compound & space group & case & functional & remark & result \\
\hline
WMnCa2O6 & #225 & - & ML-r²SCAN+U & - & distance to the next valence band of its spin 0.02 eV \\
InMn2Ac2F8 & #14 & - & ML-r²SCAN+U shifted to the HSE06 gap & - & birefringence at long wavelengths 0.04 \\
WTaTiZrN5 & #160 & - & ML-DFT (r2SCAN) & - & elastic constant (C44) 149 GPa \\
Zr3GeC2 & P63/mmc & - & ML-DFT (r2SCAN) & - & absorption of a small sphere in water (700 to 1350 nm) 5.4 μm²/μm³ \\
Pt3Sn(111)/Si3N4(10−10) (α-silicon nitride type) interface & - & - & ML-r²SCAN+rVV10 & - & spacing 2.0 Å \\
Ti3SiC2 on an AlGaSb2(110) substrate & - & - & ML-r²SCAN with HSE06 band edges & this method failed a lab check & hole barrier 0.5 eV \\
Be5TeS4 & #119 & S vacancy (V_S), under the most favorable growth conditions for the defect & ML-r²SCAN+rVV10 with HSE06 band edges & further charges may be stable & formation energy with Fermi level at valence band top (charge 0) 2.9 eV \\
cubic RuSe2(100) grown on cubic NaBr(100) & - & - & ML-r²SCAN+rVV10 & - & interface dipole 0.9 eV \\
SnAu3 & #59 & - & ML-DFT (r2SCAN) & - & highest plasma frequency 7.2 eV \\
NiNa2S2 & #36 & - & ML-DFT (r2SCAN) & - & elastic constant (C66) 26 GPa \\
Ca2InSbBi & #11 & - & ML-r²SCAN+rVV10 & - & density 5.8 g/cm³ \\
BeTe2 & #205 & 300 K & ML-DFT (r2SCAN) & - & frequency below which heat is carried (90%) 94 cm-1 \\
MoScV2O6 & #136 & - & ML-r²SCAN+U shifted to the HSE06 gap & - & refractive index at 589 nm (across c) 2.5 \\
CrPdAgF6 & #163 & - & ML-r²SCAN+U and HSE06 & - & highest polar longitudinal frequency 543 cm-1 \\
P42/mnm MgF2(100) on I4/mmm Cs2HgO2(001) & - & - & ML-r²SCAN+rVV10 & - & shortest distance across 3.1 Å \\
LaKGeSe4 & #4 & - & ML-r²SCAN+rVV10 and r²SCAN & - & largest shear d 15 pC/N \\